Calculated results with some random noise added

β-Ga2O3, nearest-neighbour pair of the Mg-on-Ga substitution and a single Mg atom replacing Ga; approximate HSE06; +1/0 level relative to the VBM 0.02 eV
monoclinic HfO2 (P21/c), C on the O sublattice and Lu at a site normally held by Hf on neighbouring sites; approximate HSE06; +3/+2 level relative to the VBM 2.3 eV
cubic Y2O3 (Ia-3), N on O's site next to a vacancy of Y; approximate HSE06 (remark: N_O–v_Y(-4) may not be converged); transition level above valence band (-3/-4) 4.52 eV
alpha-Al2O3, carbon replacing an oxygen atom next to a hydrogen interstitial; approximate HSE06 (remark: C_O–H_i(+7) may not be converged; C_O–H_i(+5) may not be converged; the host may rearrange around C_O–H_i(+5)); position of the +7/+5 level above the VBM 0.22 eV
zinc-blende BN, V_B vacancy; approximate HSE06; ε(-1/-2) referenced to the valence band edge 2.53 eV
bulk 2H-WS2, V_S-H_i complex; approximate HSE06; thermodynamic +1/0 level above the valence band 0.42 eV
HfSiO4 (I41/amd), Si_Hf-H_i complex; approximate HSE06; energy of the +2/+1 transition above the valence band top 0.64 eV
α-quartz SiO2, nearest-neighbor pair of a vacant O site and a Mg_Si substitution; approximate HSE06; ε(0/-1) referenced to the valence band edge 5.06 eV